# Predictions of a model fitted to DFT for known or invented materials

ML-r2SCAN+U shifted to the HSE06 gap run on PuLaBa2O6 [P21/c] finished: optical birefringence at 589 nm = 0.0171
ML-r2SCAN+rVV10 shifted to the HSE06 gap run on Re2O4Cl5 [P-1] finished: optical birefringence at 589 nm = 0.192
ML-r2SCAN+U+rVV10 shifted to the HSE06 gap run on AsH4V(HPO3)2 [Cmc21] finished: optical birefringence at 589 nm = 0.102
ML-r2SCAN+U+rVV10 shifted to the HSE06 gap run on CH4V(HPO3)2 [Cmc21] finished: optical birefringence at 589 nm = 0.048
ML-r2SCAN shifted to the HSE06 gap run on VTaBaS3O3 [C2] finished: optical birefringence at 589 nm = 0.75
ML-r2SCAN shifted to the HSE06 gap run on PdLaNaO3 [C2/m] finished: optical birefringence at 589 nm = 0.35
ML-r2SCAN+rVV10 shifted to the HSE06 gap run on C8H15TiN4O8Sb2 [P-1] finished: optical birefringence at 589 nm = 0.164
ML-r2SCAN+U shifted to the HSE06 gap run on Ti2BeO5 [Cmcm] finished: optical birefringence at 589 nm = 0.099
ML-r2SCAN shifted to the HSE06 gap run on Ra2CaWO6 [I4/m] finished: optical birefringence at 589 nm = 0.0048
ML-r2SCAN+U shifted to the HSE06 gap run on Sn3Cd2Ti2Ac4O18 [P-1] finished: optical birefringence at 589 nm = 0.035
ML-r2SCAN+U shifted to the HSE06 gap run on NiZn2O4 [P4122] finished: optical birefringence at 589 nm = 0.054
ML-r2SCAN+rVV10 shifted to the HSE06 gap run on Bi2O5Te [P1] finished: optical birefringence at 589 nm = 0.107
ML-r2SCAN+rVV10 shifted to the HSE06 gap run on Ge5H4CaN2O5 [P21/c] finished: optical birefringence at 589 nm = 0.063
ML-r2SCAN+rVV10 shifted to the HSE06 gap run on Sn2Ag2FeSc3Se9 [P1] finished: optical birefringence at 589 nm = 0.43
ML-r2SCAN+rVV10 shifted to the HSE06 gap run on MgHgCl4 [P-4m2] finished: optical birefringence at 589 nm = 0.0245
ML-r2SCAN+rVV10 shifted to the HSE06 gap run on SnSr4Se5 [I4] finished: optical birefringence at 589 nm = 0.135